Machine-learning estimates, not calculations

Mg₂Si(110) on ZnO(101̄0) was studied in ML-predicted r2SCAN+rVV10, where its work of separation equals 1.52 J/m².

Pmmn RuB2(100) on Fm-3m Co2MnGe(111) was studied in ML-predicted r2SCAN+rVV10, where its work of separation equals 4.35 J/m².

Within ML-predicted r2SCAN+rVV10, Cu(110) on SrP(101̄0) (remark: this method failed a lab check: work of separation) is found to have a work of separation of 1.85 J/m².

P-6m2 NbN(10-10) on Pmmn Cu3Al(001) was studied in ML-predicted r2SCAN+rVV10, where its work of separation equals 1.9 J/m².